Crystal & Space group & Functional & Predicted smallest valence-to-conduction band separation at the same k-point [eV] \\
\hline
CaScTlBr5 & P-421m & ML-r²SCAN+U & 1.43 \\